Approximate values from a learned model for real and hypothetical materials:

Ba2Mg(BO3)2 [C2/m, monoclinic], barium vacancy, growth conditions giving the lowest defect formation energy by ML-r2SCAN with HSE06 band edges (remark: further charges may be stable) -> E_form (E_F at midgap) -0.5 eV
CoZn2In [P4/mmm, tetragonal] by ML-DFT-r2SCAN -> G 42 GPa
BiCaScSe4 [P2/m, monoclinic] by ML-r2SCAN+rVV10 -> B_0 47 GPa
Sc3Mg2C2 [R-3m, rhombohedral], (10-14) surface plane by an ML model of the study of adsorption in HSE06+D4 (starting from r2SCAN's structures) -> adsorption energy E_ads of OH calculated using HSE06 with the D4 dispersion correction -2.6 eV
Cu2C3N6H6I2 [P21/m] by ML-DFT-HSE06 -> estimated electronic band gap 3.8 eV
Zr2SeS3 [C2/m, monoclinic], selenium vacancy by ML-DD-RSH-CAM (remark: further charges may be stable) -> (+1/0) thermodynamic transition level above the valence band edge 1.5 eV
C20H16ClNO [P-1] by ML-DFT-r2SCAN -> direction-averaged coefficient of linear thermal expansion (CLTE) at room temperature 22 ×10⁻⁶ K⁻¹
amorphous Zr0.49W0.39Nb0.12 by ML-DFT-r2SCAN (remark: a learned potential made the glass) -> ρ 10.7 g/cm^3
amorphous Al0.8Tm0.2O0.91N0.39 on GaN by ML-r2SCAN with hybrid band edges (remark: a learned potential made the glass; this method failed a lab check; 4f levels left out) -> conduction band offset (Al0.8Tm0.2O0.91N0.39 relative to GaN) 1.7 eV
amorphous niobium strontium oxynitride (Nb0.77Sr0.23O1.649N0.338) by ML-r2SCAN with HSE06's shift (remark: a learned potential made the glass; this method failed a lab check) -> estimated Tauc band gap 3.6 eV
Na3TcN3 [P2_1/c, monoclinic], hydrogen interstitial defect by an ML model of the study of a defect (r2SCAN, against HSE06's band edges) (remark: further charges may be stable) -> mid-gap defect formation energy in the most favourable chemical-potential limit 1.1 eV
Zn2Si2AsP3 [C2, monoclinic], hydrogen interstitial defect, growth conditions giving the lowest defect formation energy by ML-r2SCAN with HSE06 band edges (remark: further charges may be stable) -> E_form (E_F at midgap) 1.7 eV
Ba7LuV14BiO45 [C2/m, monoclinic] by ML-DFT-HSE06 -> optical dielectric constant 3.6
Gd2Au3Cd [P6_3/mmc, hexagonal], (0001) surface plane by ML-r2SCAN+rVV10 -> surface energy σ 1.3 J m-2
NaHoS2(10-14) [R-3m]/SrCaSn(001) [Pnma] interface, fit 2 by ML-r2SCAN+rVV10 with HSE06 band edges (remark: 4f levels left out) -> ΔE_v (NaHoS2 relative to SrCaSn) -2.9 eV
BaAl2O4 [Ama2, orthorhombic], (0 1 0) surface plane by ML-r2SCAN+rVV10 -> VBM depth below vacuum 5.2 eV
amorphous SiO2–HfO2 dielectric stack incorporating a layer of Gd–V–O with cation fractions of 75% Gd and 25% V by ML-DFT-r2SCAN (remark: a learned potential made the glass; this method failed a lab check; the HfO2 is largely crystalline) -> V_th shift -0.34 V
Y2NiAl2 [C2/m, monoclinic] by ML-DFT-r2SCAN -> B_0 75 GPa
BaFe2Sc9 [P6/mmm, hexagonal], (11-20) surface plane by ML-DFT-r2SCAN -> work function φ 2.9 eV
CH8CuN2O5P2 [C2/c] by ML-r2SCAN+rVV10 -> conduction-band effective mass 28 mₑ
amorphous Si0.96Sc0.04O1.98 by ML-DFT-r2SCAN (remark: a learned potential made the glass) -> estimated bandgap with tail states 5.2 eV
Na2TiGe2O7 [P-1, triclinic] by ML-DFT-r2SCAN (remark: without LO-TO splitting) -> highest phonon wavenumber at q = 0 (without LO–TO splitting) 906 cm^-1
Sr2OCl2 [Ibam, orthorhombic], (1 0 0) surface plane by ML-DFT-r2SCAN -> surface energy σ 0.4 J m-2
In4Sn3O12 [P-1, triclinic], bismuth-on-tin substitution by an ML model of the study of a defect (r2SCAN, against HSE06's band edges) (remark: further charges may be stable) -> mid-gap defect formation energy in the most favourable chemical-potential limit 0.8 eV